Rough figures, taken from calculations and perturbed at random

Q: What does approximate r2SCAN give for Au interstitial in the +1 charge state in GaSb (F-43m) (zinc-blende)?
A: The rate-limiting migration barrier (in all three dimensions) is 0.73 eV.

Q: What does approximate HSE06 give for the +1 state of Co_i in bulk 2H-WSe2 (unpaired electrons: 2)?
A: The migration barrier (within the (0 0 1) plane) is 0.72 eV.

Task: estimate the approximate HSE06 result for the N interstitial in charge state +3 in quartz-type GeO2.
Answer: diffusion barrier (along [0 0 1]) 0.79 eV

Q: What does approximate r2SCAN give for Au migration by the interstitial mechanism in MgO (Fm-3m) (rock-salt, charge +1)?
A: The activation energy for migration (in all three dimensions) is 0.32 eV.

Q: What does approximate HSE06 give for migration of interstitial Mg in InGaAs2 (P-4m2) (ordered zinc-blende, charge +2)?
A: The long-range migration barrier (within the (0 0 1) plane) is 1.1 eV.

Task: estimate the approximate r2SCAN result for the -3 state of Ga(Y) diffusing via V(Y) in YOF (rhombohedral).
Answer: migration barrier (within the (0 0 1) plane) 3.3 eV

Q: What does approximate r2SCAN give for the +2 state of Pd atom at an interstitial site in HfZrO4 (Pc) (ordered ferroelectric)?
A: The migration barrier (along [1 0 0]) is 2.13 eV.

Task: estimate the approximate HSE06 result for interstitial H in the -1 charge state in zinc-blende ZnTe.
Answer: migration energy (in all three dimensions) 1.37 eV